Estimated by a model fitted to DFT

Compound; Method; Remark; Work of separation [J/m²]
Hf(10-11) [P63/mmc]/Sc2C(0001) [P-3m1] junction; ML-estimated r2SCAN+rVV10; -; 2.84
CuTe(001) [Pmmn]/GeTe(11-20) [R3m] junction; ML-estimated r2SCAN+rVV10; this method failed a lab check: work of separation; 0.32
HoHg(111) [Pm-3m]/Pb(100) [Fm-3m] junction; ML-estimated r2SCAN+rVV10; -; 1.78
V8N(100) [P42/mnm]/PtAs2(110) [Pa-3] junction; ML-estimated r2SCAN+rVV10; this method failed a lab check: work of separation; 4.12
Au(111)/Li-terminated LiAlO2(101) (γ-LiAlO2 structure); ML-estimated r2SCAN+rVV10; this method failed a lab check: a work of adhesion's change between two substrates; 0.55
Au(111) [Fm-3m]/MgCu2(100) [Fd-3m] junction; ML-estimated r2SCAN+rVV10; -; 2.77
P63/mmc Ti3Al(10-10) on P63/mmc SrAgP(10-14); ML-estimated r2SCAN+rVV10; this method failed a lab check: work of separation; 2.15
P63/mmc WB2(0001) on P212121 GeF2(101); ML-estimated r2SCAN+rVV10; this method failed a lab check: work of separation; 1.61
TaNi3(100) [Pmmn]/La10Si8O3(10-10) [P6/mmm] junction; ML-estimated r2SCAN+rVV10; -; 2.95
P63/mmc Ti3AlC2(0001) on Fdd2 Au2O3(010); ML-estimated r2SCAN+rVV10; this method failed a lab check: work of separation; 8.61
HoTl(100) [Pm-3m]/TaON(100) [P21/c] junction; ML-estimated r2SCAN+rVV10; this method failed a lab check: work of separation; 3.08
CuCrO2(1-102) [R-3m]/YPtSb(100) [F-43m] junction; ML-estimated r2SCAN+rVV10; -; 1.14
Y5Ge3(10-10) [P63/mcm]/Fe3Al2Si4(001) [Cmcm] junction; ML-estimated r2SCAN+rVV10; -; 3.04
GaSb(110) [F-43m]/TiS2(0001) [P-3m1] junction; ML-estimated r2SCAN+rVV10; -; 0.28
HgCdTe2(100) [P-4m2] [zincblende (110)]/BiOBr(001) [P4/nmm] junction; ML-estimated r2SCAN+rVV10; -; 0.17
Mn2Au(103) [I4/mmm]/In(101) [I4/mmm] junction; ML-estimated r2SCAN+rVV10; -; 1.89
In(110) [I4/mmm]/ThSiO4(110) [I41/amd] junction; ML-estimated r2SCAN+rVV10; this method failed a lab check: work of separation; 0.58
Ru2Si(100) [Pnma]/TaN(10-10) [P-6m2] junction; ML-estimated r2SCAN+rVV10; -; 3.09
P21/m TaSe3(10-1) on Fm-3m Th(111); ML-estimated r2SCAN+rVV10; -; 2.15
V(110)/ZrSiO4(101) (zircon structure); ML-estimated r2SCAN+rVV10; this method failed a lab check: a work of adhesion's change between two substrates; 1.97
KAlF4(001) [P4/mbm]/SiO2(001) [I-42d] junction; ML-estimated r2SCAN+rVV10; -; 1.34
Pm-3m RuAl(110) on P21/m ZrS3(001); ML-estimated r2SCAN+rVV10; this method failed a lab check: work of separation; 1.7
Cr3Si(111) [Pm-3n]/Ta4AlC3(0001) [P63/mmc] junction; ML-estimated r2SCAN+rVV10; -; 5.52
Li(110) on Mo2N(101) (anti-anatase structure); ML-estimated r2SCAN+rVV10; this method has passed no lab check, and failed one on pairs that react; 2.51